formula, symmetry, theory, polaronic hole mass [m_e]
Mg2HgZnS4, #121, ML-r2SCAN, 1.57
CsDyS2, #194, ML-r²SCAN+rVV10 and r²SCAN, 1.98
Sn2Mo3W3S16, #16, ML-r²SCAN+rVV10 and r²SCAN, 1.38
Ca3RaMg2Te2O12, #160, ML-r2SCAN, 7.9
Ca2Po3O8, #166, ML-r2SCAN, 5.4
K2CuVS4, #70, ML-r²SCAN+rVV10 and r²SCAN, 3.66
PbYCuTe2O, #2, ML-r2SCAN, 0.62
BaAs, #189, ML-r²SCAN+rVV10 and r²SCAN, 1.17